Compound	Space group	Case	Theory	Remark	Result
RbAg2SbSe3S	P-1	-	ML-r2SCAN+rVV10	-	mh* 0.72 m_e
amorphous Se₆₇Ga₂₄Si₉	-	-	ML-r2SCAN+D3	a learned potential made the glass	predicted gap without tail states 1.77 eV
PdIn	Pnma	neutral V_{Pd} defect, palladium-rich environment	ML-r²SCAN	-	formation enthalpy 1.34 eV
Yb₃Ni₃₄Sn₂B₈	P6/mmm	-	ML-r²SCAN	-	K0 198 GPa
MgIr2 on Si(111)	-	-	ML-r²SCAN	-	interfacial energy -0.62 J/m2
Y₂MgZrO₆	P2₁/c	-	ML-HSE	-	low-frequency dielectric constant 23.4
ScRh₂Si₂	I4/mmm	Rh_Si + Si_Rh antisite pair, charge: 0	ML-r²SCAN	-	E_f (close antisite pair) 2.73 eV
WNb2Mn9	R-3m	-	ML-r²SCAN	-	predicted E_gap 0.00 eV
amorphous Si43Te57	-	-	ML-r2SCAN+D3	a learned potential made the glass	per-atom formation energy 0.02 eV atom⁻¹
P63/mmc Zr(0001) on I4/mmm Ca4Bi2O(001)	-	-	ML-r2SCAN+rVV10 with HSE06 band edges	this method failed a lab check	Schottky barrier height for electrons 0.12 eV
single-layer Bi₂Te₃ on an In(001) electrode	-	-	ML-r2SCAN+rVV10	-	ideal work of separation (unrelaxed) 0.42 J/m2
(131) weberite-type Nd₃NbO₇ surface	Cmcm	from the bulk band edges	ML-r²SCAN	4f levels left out	ionization potential 5.88 eV
amorphous Se₇₅As₁₁S₉Te₅	-	-	an ML model of a learned potential	-	density ρ 4.06 g cm⁻³
MnBiO₄	I4₁md	-	ML-r2SCAN+U	-	predicted E_gap 0.00 eV
amorphous Si₀.₈₈Ti₀.₁₂O₁.₆₆N₀.₂₃	-	-	ML-r²SCAN	a learned potential made the glass	per-atom formation energy -2.66 eV atom⁻¹
amorphous Al₂O₃/Nb₂O₅-doped HfO₂ (2.6 mol% Al₂O₃ and 2.6 mol% Nb₂O₅)	-	-	ML-r2SCAN+rVV10	a learned potential made the glass	energy of formation ΔEf -3.67 eV atom⁻¹